Estimated by a model fitted to DFT

ML-predicted HSE run on rutile germanium oxide (space group P4_2/mnm), indium atom occupying a germanium lattice site next to a copper atom occupying a germanium lattice site (remark: shallow levels aren't counted) finished: transition level ε(2-/-) measured from the VBM = 1.27 eV